Crystal	Theory	Remark	Result
interface of PbTiO3 with LaScO3, coherently strained to (001)-oriented Ba0.5Pb0.5TiO3	an ML model of a dielectric-dependent hybrid with spin–orbit coupling	this method failed a lab check	band offset VBM(PbTiO3) − VBM(LaScO3) 1.03 eV
interface of PbZrO3 with Ba0.5Pb0.5SnO3, coherently strained to (001)-oriented KNbO3	an ML model of a dielectric-dependent hybrid with spin–orbit coupling	this method failed a lab check	band offset VBM(PbZrO3) − VBM(Ba0.5Pb0.5SnO3) 0.75 eV
interface of NaTaO3 with CaSnO3, coherently strained to (001)-oriented KNbO3	an ML model of a dielectric-dependent hybrid with spin–orbit coupling	this method failed a lab check	band offset VBM(NaTaO3) − VBM(CaSnO3) 0.61 eV
interface of KTaO3 with BaHf0.75Sn0.25O3, coherently strained to (001)-oriented SrZr0.75Ge0.25O3	an ML model of a dielectric-dependent hybrid with spin–orbit coupling	this method failed a lab check	band offset VBM(KTaO3) − VBM(BaHf0.75Sn0.25O3) 0.33 eV
SrHfO3/PbHfO3 on LaScO3(001)	an ML model of a dielectric-dependent hybrid with spin–orbit coupling	this method failed a lab check	band offset VBM(SrHfO3) − VBM(PbHfO3) -1.26 eV
interface of SrSnO3 with KTaO3, coherently strained to (001)-oriented PrScO3	an ML model of a dielectric-dependent hybrid with spin–orbit coupling	this method failed a lab check	band offset VBM(SrSnO3) − VBM(KTaO3) -0.49 eV
β-Al0.5Ga1.5O3/β-Al0.25In0.25Ga1.5O3 on β-AlGaO3(010)	an ML model of a dielectric-dependent hybrid with spin–orbit coupling	this method failed a lab check	band offset VBM(β-Al0.5Ga1.5O3) − VBM(β-Al0.25In0.25Ga1.5O3) 0.01 eV
La0.5Bi0.5ScO3/SrZrO3 on GdScO3(001)	an ML model of a dielectric-dependent hybrid with spin–orbit coupling	this method failed a lab check	band offset VBM(La0.5Bi0.5ScO3) − VBM(SrZrO3) 1.29 eV
interface of AgTa0.75Nb0.25O3 with KSbO3, coherently strained to (001)-oriented SrTiO3	an ML model of a dielectric-dependent hybrid with spin–orbit coupling	this method failed a lab check	band offset VBM(AgTa0.75Nb0.25O3) − VBM(KSbO3) 1.04 eV
interface of La0.5Bi0.5Al0.5Sc0.5O3 with BaTiO3, coherently strained to (001)-oriented PbTiO3	an ML model of a dielectric-dependent hybrid with spin–orbit coupling	this method failed a lab check	band offset VBM(La0.5Bi0.5Al0.5Sc0.5O3) − VBM(BaTiO3) 0.59 eV
interface of β-Al0.75In0.5Ga0.75O3 with β-Al0.5Ga1.5O3, coherently strained to (−201)-oriented β-Al0.5Ga1.5O3	an ML model of a dielectric-dependent hybrid with spin–orbit coupling	this method failed a lab check	band offset VBM(β-Al0.75In0.5Ga0.75O3) − VBM(β-Al0.5Ga1.5O3) 0.38 eV
interface of PbHf0.5Ge0.5O3 with K0.5Na0.5NbO3, coherently strained to (001)-oriented Ba0.5Pb0.5TiO3	an ML model of a dielectric-dependent hybrid with spin–orbit coupling	this method failed a lab check	band offset VBM(PbHf0.5Ge0.5O3) − VBM(K0.5Na0.5NbO3) 0.69 eV
interface of β-AlIn0.25Ga0.75O3 with β-AlGaO3, coherently strained to (001)-oriented β-Al1.25Ga0.75O3	an ML model of a dielectric-dependent hybrid with spin–orbit coupling	this method failed a lab check	band offset VBM(β-AlIn0.25Ga0.75O3) − VBM(β-AlGaO3) 0.05 eV
interface of PbSnO3 with KNbO3, coherently strained to (001)-oriented LaGaO3	an ML model of a dielectric-dependent hybrid with spin–orbit coupling	this method failed a lab check	band offset VBM(PbSnO3) − VBM(KNbO3) 0.59 eV
interface of β-Al0.5In0.5GaO3 with β-Al0.25In0.25Ga1.5O3, coherently strained to (−201)-oriented β-Ga2O3	an ML model of a dielectric-dependent hybrid with spin–orbit coupling	this method failed a lab check	band offset VBM(β-Al0.5In0.5GaO3) − VBM(β-Al0.25In0.25Ga1.5O3) 0.28 eV
interface of K0.5Ag0.5NbO3 with La0.5Y0.5ScO3, coherently strained to (001)-oriented La0.5Y0.5ScO3	an ML model of a dielectric-dependent hybrid with spin–orbit coupling	this method failed a lab check	band offset VBM(K0.5Ag0.5NbO3) − VBM(La0.5Y0.5ScO3) 0.45 eV